Crystal & Method & n-type barrier height [eV] \\
\hline
La(111)/BeAl$_{2}$O$_{4}$(100) stack & ML-r2SCAN+rVV10 with HSE06 band edges & 3.86 \\
CuZn(110)/KBr(001) stack & ML-r2SCAN+rVV10 with HSE06 band edges & 2.96 \\
Sn(100)/polar orthorhombic hafnia-structured ZrO$_{2}$(110) stack & ML-r2SCAN+rVV10 with HSE06 band edges & 1.86 \\
CuPd(110)/NaTaO$_{3}$(120) stack & ML-r2SCAN+rVV10 with HSE06 band edges & 0.52 \\
Re(0001)/CeO$_{2}$(110) stack & ML-r2SCAN+rVV10 with HSE06 band edges & 0.71 \\
CuPd(110) on BeO(10−10) (wurtzite structure) & ML-r2SCAN+rVV10 with HSE06 band edges & 5.64 \\
Os(0001)/NaTaO$_{3}$(001) stack & ML-r2SCAN+rVV10 with HSE06 band edges & 0.59 \\
V(110)/KBr(001) stack & ML-r2SCAN+rVV10 with HSE06 band edges & 1.10 \\
Pb(111)/LaPO$_{4}$(010) stack & ML-r2SCAN+rVV10 with HSE06 band edges & 3.36 \\
Fe(110)/YVO$_{4}$(110) stack & ML-r2SCAN+rVV10 with HSE06 band edges & 0.41 \\
CuPd(110)/corundum-structured Al$_{2}$O$_{3}$(11$\bar{2}$0) stack & ML-r2SCAN+rVV10 with HSE06 band edges & 3.63 \\
Zn(0001)/Ta$_{3}$N$_{5}$(011) stack & ML-r2SCAN+rVV10 with HSE06 band edges & 0.00 \\